Machine-learning estimates, not calculations

monoclinic HfO2 (P21/c), Nb on Hf's site next to Zr on Hf's site by estimated HSE => association energy (positive means attraction) for neutral defects 0 eV